Surrogate-model predictions

| crystal | method | remark | ideal work of separation [J/m^2] |
|---|---|---|---|
| P4/mmm NbIr(101) on I-42d CuBS2(110) | estimated r2SCAN+rVV10 | this method failed a lab check: work of separation | 1.99 |